{"compound": "LaAs9Ga2", "space_group": "I41/amd", "system": "(210) surface", "method": "ML-RPBE", "hydrogen adsorption energy calculated with the RPBE functional [eV]": -0.05}
{"compound": "monoclinic ordered Hf0.25Zr0.75GeIr2", "space_group": "P2_1/m, #11", "system": "(10-1)-oriented surface", "method": "an ML model of the study of adsorption in HSE06 (starting from r2SCAN's structures)", "H adsorption energy (HSE06) [eV]": -0.90}
{"compound": "Li3Ag3Sn", "space_group": "R3m", "system": "(11-20) surface", "method": "an ML model of the study of adsorption in HSE06+D4 (starting from r2SCAN+rVV10's structures)", "H adsorption energy (HSE06+D4) [eV]": -0.28}
{"compound": "monoclinic As3Fe2S", "space_group": "Pm, #6", "system": "(010)-oriented surface", "method": "ML-RPBE", "ΔE_OH* (RPBE) [eV]": 0.06}
{"compound": "FeNiSi", "space_group": "Pnma", "system": "(001) surface", "method": "ML-r²SCAN", "E_ads(H) from r2SCAN [eV]": -0.54}
{"compound": "rhombohedral Br3PbTl", "space_group": "R3c, #161", "system": "(11-20)-oriented surface", "method": "ML-r²SCAN", "E_ads(O) from r2SCAN [eV]": 2.11}
{"compound": "Ta8Ni", "space_group": "R-3", "system": "(10-10) surface", "method": "an ML model of the study of adsorption in HSE06+D4 (starting from r2SCAN's structures)", "H adsorption energy (HSE06+D4) [eV]": -1.28}
{"compound": "orthorhombic AgO12Ru3", "space_group": "Pnma, #62", "system": "(103)-oriented surface", "method": "ML-RPBE", "chlorine adsorption energy calculated with the RPBE functional [eV]": 0.73}
{"compound": "orthorhombic Ga2Si3Ti2", "space_group": "Cmcm, #63", "system": "(010)-oriented surface", "method": "ML-r²SCAN", "energy of adsorption of CO (r²SCAN meta-GGA) [eV]": -0.88}
{"compound": "rhombohedral CIr3Zr2", "space_group": "R-3m, #166", "system": "(10-14)-oriented surface", "method": "an ML model of the study of adsorption in HSE06+D4 (starting from r2SCAN's structures)", "H adsorption energy (HSE06+D4) [eV]": -1.09}
{"compound": "orthorhombic BiFe28P14Ti8", "space_group": "Imm2, #44", "system": "(013)-oriented surface", "method": "ML-RPBE", "hydrogen adsorption energy calculated with the RPBE functional [eV]": -0.86}
{"compound": "rhombohedral Ca3In12Y", "space_group": "R-3m, #166", "system": "(01-18)-oriented surface", "method": "ML-RPBE", "hydrogen adsorption energy calculated with the RPBE functional [eV]": 0.07}
{"compound": "cubic P8Ti7V", "space_group": "Fm-3m, #225", "system": "(331)-oriented surface", "method": "an ML model of the study of adsorption in HSE06+D4 (starting from r2SCAN's structures)", "H adsorption energy (HSE06+D4) [eV]": -0.55}
{"compound": "tetragonal BCaPd2Pt", "space_group": "P4/mmm, #123", "system": "(001)-oriented surface", "method": "an ML model of the study of adsorption in HSE06+D4 (starting from r2SCAN's structures)", "HSE06-D4 adsorption energy of OH [eV]": -1.34}
{"compound": "triclinic AlC3IrNi4W", "space_group": "P-1, #2", "system": "(-111)-oriented surface", "method": "ML-RPBE", "hydrogen adsorption energy calculated with the RPBE functional [eV]": -0.45}
{"compound": "cubic CoN", "space_group": "F-43m, #216", "system": "(111)-oriented surface", "method": "ML-r²SCAN", "energy of adsorption of OH (r²SCAN meta-GGA) [eV]": -0.25}